A fitted model's guesses for materials that may not exist:

Within ML-r²SCAN, TiV2Al (I4/mmm) is found to have a plasma energy of 2.46 eV.

Within ML-HSE06, a (001)-oriented surface of Cu2 Si1 Sr1 Te4 (I-42m, No. 121) (from the bulk band edges) is found to have an ionization energy of 4.99 eV.